{"formula": "ordered K₁.₅Na₀.₅HgCl₃", "sg": "Cc", "xc": "ML-HSE06 hybrid DFT", "predicted Eg [eV]": 3.8}
{"formula": "Hf8Mg4ScRh10Au3", "sg": "P-6m2", "xc": "ML-HSE06 hybrid DFT", "predicted Eg [eV]": 0.0}
{"formula": "AuAsS₄", "sg": "P-1", "xc": "ML-HSE06 hybrid DFT", "predicted Eg [eV]": 1.8}
{"formula": "CsGaPo2", "sg": "C2/c", "xc": "ML-HSE06 hybrid DFT", "predicted Eg [eV]": 1.5}